crystal & symmetry & method & result \\
\hline
Pt$_4$Cu$_3$YTbCa$_3$ & Cm, No. 8 & ML-DFT-r2SCAN & Drude plasma energy ħΩ_p 3.5 eV \\
Ag6Ge8AuO3 & P4/nmm & ML-DFT-r2SCAN & Drude plasma energy ħΩ_p 3.6 eV \\
Sn$_3$InTa$_6$Zr$_3$ & P6$_3$/mcm, No. 193 & ML-DFT-r2SCAN & Drude plasma energy ħΩ_p 2.6 eV \\
La3PTe2 & C2/c & ML-r2SCAN+rVV10 & Drude plasma energy ħΩ_p 3.4 eV \\
Ni$_{10}$MnU$_{12}$La$_3$ & P-3m1, No. 164 & ML-DFT-r2SCAN & Drude plasma energy ħΩ_p 1.8 eV \\
Al$_4$GaCu$_7$ & P-1, No. 2 & ML-DFT-r2SCAN & Drude plasma energy ħΩ_p 6.3 eV \\
Sc₂SmTe & P6̄m2 & ML-r2SCAN, from the Fermi surface & average Drude plasma frequency 2.4 eV \\
Au$_2$PtPd & R3m, No. 160 & ML-DFT-r2SCAN & Drude plasma energy ħΩ_p 6.3 eV \\
GaHf$_2$N & P6$_3$/mmc, No. 194 & ML-DFT-r2SCAN & Drude plasma energy ħΩ_p 4.4 eV \\
Zr$_3$Dy$_3$Li$_3$O$_7$ & Cmmm, No. 65 & ML-DFT-r2SCAN & Drude plasma energy ħΩ_p 2.6 eV \\
IrCa$_9$ & P-3m1, No. 164 & ML-DFT-r2SCAN & Drude plasma energy ħΩ_p 2.8 eV \\
Ni$_4$In$_4$Ca$_5$Sr$_{10}$ & Pbam, No. 55 & ML-DFT-r2SCAN & Drude plasma energy ħΩ_p 1.6 eV \\
PtYAsS & P4/nmm, No. 129 & ML-DFT-r2SCAN & Drude plasma energy ħΩ_p 4.3 eV \\
TiMo$_6$Pt$_2$ & P-3m1, No. 164 & ML-DFT-r2SCAN & Drude plasma energy ħΩ_p 3.9 eV \\
RhPd$_2$Sc$_4$ & R-3m, No. 166 & ML-DFT-r2SCAN & Drude plasma energy ħΩ_p 3.6 eV \\
PtCoBa$_2$N & P4/mmm, No. 123 & ML-DFT-r2SCAN & Drude plasma energy ħΩ_p 1.8 eV \\
Y2Mn13Si6 & I4/mmm & ML-DFT-r2SCAN & Drude plasma energy ħΩ_p 1.5 eV \\
Bi$_2$MoSc$_6$ & P-62m, No. 189 & ML-DFT-r2SCAN & Drude plasma energy ħΩ_p 1.1 eV \\
Y4GePb7 & Pm & ML-DFT-r2SCAN & Drude plasma energy ħΩ_p 3.4 eV \\
Al$_9$Zr$_6$Sr$_5$Si$_3$ & P1, No. 1 & ML-DFT-r2SCAN & Drude plasma energy ħΩ_p 1.7 eV \\
SrCu2Al & P63/mmc & ML-DFT-r2SCAN & Drude plasma energy ħΩ_p 5.7 eV \\
Pd$_6$Ge$_5$ & P2$_1$/m, No. 11 & ML-DFT-r2SCAN & Drude plasma energy ħΩ_p 3.6 eV \\
SnScBa & Pnma, No. 62 & ML-DFT-r2SCAN & Drude plasma energy ħΩ_p 1.1 eV \\
Sn$_3$Pd$_{13}$Ni$_4$ & P4mm, No. 99 & ML-DFT-r2SCAN & Drude plasma energy ħΩ_p 3.6 eV \\